amorphous 43Ta2O5-43.8HfO2-13.3Lu2O3 (mol%); ML-r2SCAN (remark: a learned potential made the glass); static dielectric constant: 17.6
a-B46H22N32 (ρ = 2.009 g/cm³); ML-r2SCAN (remark: a learned potential made the glass); static dielectric constant: 6.27
amorphous 22.7Ta2O5-29.4SrO-28.2HfO2-19.6SiO2 (mol%); ML-r2SCAN (remark: a learned potential made the glass); static dielectric constant: 13.8
amorphous 65In2O3-35Ta2O5 (mol%); ML-r2SCAN (remark: a learned potential made the glass); static dielectric constant: 17.9
amorphous 77.3HfO2-17.8Al2O3-4.9Nb2O5 (mol%); ML-r2SCAN (remark: a learned potential made the glass); static dielectric constant: 16.8
amorphous 68Nb2O5-32Ta2O5 (mol%); ML-r2SCAN (remark: a learned potential made the glass); static dielectric constant: 22.5
amorphous 66TeO2-22ZrO2-12SiO2 (mol%); ML-r2SCAN (remark: a learned potential made the glass); static dielectric constant: 17.1
amorphous Ge66Ta34 oxide; ML-r2SCAN (remark: a learned potential made the glass); static dielectric constant: 9.5
a-Ge41Mg16Te25S18; ML-r2SCAN (remark: a learned potential made the glass); static dielectric constant: 21.6
amorphous Zr55Si28Lu17 oxide; ML-r2SCAN (remark: a learned potential made the glass); static dielectric constant: 15.0
amorphous 64.6HfO2-28.1ZrO2-4.2Y2O3-3.1TiO2 (mol%); ML-r2SCAN (remark: a learned potential made the glass); static dielectric constant: 20.8
amorphous 54SiO2-22.2ZrO2-18SrO-5.8B2O3 (mol%); ML-r2SCAN (remark: a learned potential made the glass); static dielectric constant: 8.2
a-Si0.93La0.07O0.296N1.113; ML-r2SCAN (remark: a learned potential made the glass); static dielectric constant: 9.3
amorphous Mo65Ta35 oxynitride with 26% N; ML-r2SCAN (remark: a learned potential made the glass); static dielectric constant: 20.4
a-Si0.61Y0.39O1.427N0.252; ML-r2SCAN (remark: a learned potential made the glass); static dielectric constant: 10.2
amorphous Si42Ta37Nb12Sr9 oxide; ML-r2SCAN (remark: a learned potential made the glass); static dielectric constant: 10.4